Machine-learning estimates for real and hypothetical materials (not calculations)

crystal	functional	valence offset (film less substrate) [eV]
CrN (100) on a CuGaSe2 (110) substrate	ML-r²SCAN+rVV10 with HSE06 band edges	-0.23
CeO2 (111) on a La2O2Te (101) substrate, fit 3	ML-r²SCAN+rVV10 with HSE06 band edges	-2.90
hexagonal CdSe (10-10) on a CuInSe2 (101) substrate	ML-r²SCAN+rVV10 with HSE06 band edges	-0.59
MgS (100) on an YBO3 (100) substrate	ML-r²SCAN+rVV10 with HSE06 band edges	2.06